According to ML-HSE06, Hf3Se8Sr2 (C2/m, no. 12) has an electronic contribution to the dielectric constant of 6.35.

At the ML-RPBE level, the (011) surface of As4BeSn2Zn (P1, no. 1) shows a DFT-RPBE adsorption energy E_ads of O of 0.05 eV.

According to ML-r2SCAN+rVV10 with HSE06 band edges, P4/nmm LaOF(001) on P-3m1 Pr2O3(0001) (remark: 4f levels left out) has a valence band discontinuity ΔE_v (positive if higher in LaOF) of -0.09 eV.

According to ML-r2SCAN+rVV10, glassy Nb0.35Si0.65 (ρ = 2.272 g/cm³) (remark: a learned potential made the glass) has a Young's modulus (Y) of 154 GPa.

According to ML-r2SCAN, Fe2Ni3MoPt3Rh6 (P21/m) has a predicted E_gap of 0.00 eV.

According to ML-r2SCAN+rVV10, the (100) surface of CdCl2H2S (Cmc21, no. 36) (from the bulk band edges) has an E_vac − E_VBM of 7.36 eV.

At the ML-r2SCAN level, Ge and Ti on each other's sites in Ti2AlGe3 (Amm2) (charge: 0) shows an energy cost of swapping two nearby atoms of 2.81 eV.

According to ML-r2SCAN+U, LaBS3 (Imma) has a G-modulus of 21.1 GPa.

At the ML-r2SCAN level, Cr2MgO8Sr (P-3m1, no. 164) shows a predicted E_gap of 2.83 eV.

According to ML-HSE06, CrMo2NaO8 (P-1, no. 2) has an electronic contribution to the dielectric constant of 3.53.

At the ML-r2SCAN level, FMo3O35Sc17Tc (P1, no. 1) shows a m_e* of 15.2 m₀.

At the ML-r2SCAN level, the (113) surface of Co2Ir3Nb (P4/mmm, no. 123) shows a workfunction of 4.85 eV.

At the ML-r2SCAN+rVV10 level, a film of tetragonal SrNb4O6(001) on cubic AlAs(110) (remark: this method failed a lab check) shows a work of separation W_sep of 0.78 J m-2.

According to ML-r2SCAN+rVV10 with HSE06 band edges, monoclinic HfS3(001) deposited on hexagonal MoTe2(0001) has a valence band discontinuity ΔE_v (positive if higher in HfS3) of -1.39 eV.

According to ML-r2SCAN, the (010) surface of Rh5Ta5V2 (C2/m, no. 12) has a workfunction of 4.46 eV.

According to ML-r2SCAN, amorphous SiO2/HfO2 with an oxide layer of Y (remark: a learned potential made the glass; this method failed a lab check; the HfO2 is largely crystalline) has a threshold voltage shift ΔV_th of -0.389 V.

At the ML-r2SCAN+rVV10 level, the (110) surface of AlCdHgLiS4 (I-4, no. 82) shows a specific surface energy of 0.66 J m-2.

At the ML-r2SCAN+rVV10 level, melt-quenched amorphous Mo0.76B0.24 (ρ = 1.629 g/cm³) (remark: a learned potential made the glass) shows a formation energy of 0.19 eV/atom.

At the ML-r2SCAN+rVV10 level, AuCaF5 (C2/c, no. 15) shows a m_e* of 4.6 m₀.

At the ML-r2SCAN with HSE06 band edges level, Rh2Si on GaN(0001) (remark: this method failed a lab check) shows an n-type SBH of 1.22 eV.

At the ML-r2SCAN level, amorphous Sb84Y12Ti4 oxynitride with 20% N (remark: a learned potential made the glass) shows a formation energy of -1.65 eV/atom.

According to ML-r2SCAN, LiH (P63/mmc) has a formation energy from the elements of -0.40 eV/atom.

At the ML-r2SCAN level, B12C6Ho3Ru6Y2 (Cm, no. 8) (remark: 4f levels left out) shows a predicted E_gap of 0.00 eV.

According to ML-r2SCAN+rVV10, glassy Ge0.09Te0.08Se0.83 (remark: a learned potential made the glass) has a formation energy of 0.02 eV/atom.

According to ML-r2SCAN+rVV10, double-layer GeS (remark: this method failed a lab check) has an ideal work of separation of 0.461 J m-2.

At the ML-r2SCAN level, O20Rb4U3W3 (P1, no. 1) shows a hole mass of 7.8 m₀.

According to ML-r2SCAN with hybrid band edges, Y0.8Nd0.2O1.5 deposited on InAs (remark: a learned potential made the glass; this method failed a lab check; 4f levels left out) has an electron barrier height of 3.11 eV.

At the ML-r2SCAN level, a CaAl2 contact on Ga2AsSb(001) shows an interfacial energy per unit area (γ_int) of -0.16 J m-2.

At the ML-r2SCAN level, the (310) surface of garnet-type Li3Nd3O12W2 (remark: 4f levels left out) shows an E_vac − E_VBM of 5.60 eV.

At the ML-HSE06 + spin-orbit coupling level, MgZnO (12.5% Mg)/CdZnO (18.75% Cd) (substrate: GaN(10−10)) (remark: this method failed a lab check) shows a conduction band discontinuity ΔE_c (positive if higher in Cd0.1875Zn0.8125O) of -0.57 eV.

At the ML-r2SCAN level, Ba4Pd2Si21 (Ama2, no. 40) shows a predicted E_gap of 0.00 eV.

According to ML-r2SCAN+rVV10 with HSE06 band edges, Ni(001) on YAlO3(010) has an n-type SBH of 4.04 eV.